Estimates for ideal, clean interfaces

{"compound": "C49 ZrSi2(001) covered by cubic Ir(100)", "method": "surrogate r²SCAN+rVV10", "work per unit area to separate the interface into two free surfaces [J m⁻²]": 5.08}
{"compound": "tetragonal PaAs2(001) covered by cubic TiC(100)", "method": "surrogate r²SCAN+rVV10", "work per unit area to separate the interface into two free surfaces [J m⁻²]": 1.13}
{"compound": "cubic Pd3Sn(100) covered by monoclinic Ni3Sn4(100)", "method": "surrogate r²SCAN+rVV10", "work per unit area to separate the interface into two free surfaces [J m⁻²]": 3.27}
{"compound": "P63mc InN(10-10) on Ibam SiSe2(010)", "method": "surrogate r²SCAN+rVV10", "work per unit area to separate the interface into two free surfaces [J m⁻²]": 0.36}
{"compound": "monoclinic Sc2Si2O7(010) covered by tetragonal V5Si3(100)", "method": "surrogate r²SCAN+rVV10", "remark": "this method failed a lab check: work of separation", "work per unit area to separate the interface into two free surfaces [J m⁻²]": 2.04}
{"compound": "cubic RuS2(100) covered by hexagonal NbN(10-10)", "method": "surrogate r²SCAN+rVV10", "remark": "this method failed a lab check: work of separation", "work per unit area to separate the interface into two free surfaces [J m⁻²]": 0.64}
{"compound": "tetragonal InGaSb2(112) [zincblende (110)] covered by hexagonal Co(0001)", "method": "surrogate r²SCAN+rVV10", "remark": "this method failed a lab check: work of separation", "work per unit area to separate the interface into two free surfaces [J m⁻²]": 1.86}
{"compound": "tetragonal Ba2PbO4(110) covered by hexagonal SrIn2P2(0001)", "method": "surrogate r²SCAN+rVV10", "work per unit area to separate the interface into two free surfaces [J m⁻²]": 1.74}
{"compound": "R-3 MgPdF6(01-12) on R-3c Cr2O3(01-12)", "method": "surrogate r²SCAN+rVV10", "work per unit area to separate the interface into two free surfaces [J m⁻²]": 0.91}
{"compound": "cubic CsBr(110) covered by tetragonal W5Si3(101)", "method": "surrogate r²SCAN+rVV10", "remark": "this method failed a lab check: work of separation", "work per unit area to separate the interface into two free surfaces [J m⁻²]": 0.6}
{"compound": "Fm-3m TiN(100) on Pm-3m PrHg(110)", "method": "surrogate r²SCAN+rVV10", "work per unit area to separate the interface into two free surfaces [J m⁻²]": 1.41}
{"compound": "rhombohedral Ni3C(11-23) covered by hexagonal NbAu2(10-10)", "method": "surrogate r²SCAN+rVV10", "work per unit area to separate the interface into two free surfaces [J m⁻²]": 4.65}
{"compound": "Os(0001) on V-ended VB2(0001) (aluminium diboride structure)", "method": "surrogate r²SCAN+rVV10", "remark": "this method has passed no lab check, and failed one on pairs that react", "reversible work per unit area to separate the interface into two free surfaces [J m⁻²]": 6.11}
{"compound": "orthorhombic La3TaO7(110) covered by tetragonal SrWO4(112)", "method": "surrogate r²SCAN+rVV10", "work per unit area to separate the interface into two free surfaces [J m⁻²]": 1.34}
{"compound": "C49 ZrSi2(021) covered by hexagonal AuSn(0001)", "method": "surrogate r²SCAN+rVV10", "work per unit area to separate the interface into two free surfaces [J m⁻²]": 2.21}
{"compound": "rhombohedral Ag3AsSe3(11-20) covered by C15 HfMo2(110)", "method": "surrogate r²SCAN+rVV10", "remark": "this method failed a lab check: work of separation", "work per unit area to separate the interface into two free surfaces [J m⁻²]": 3.01}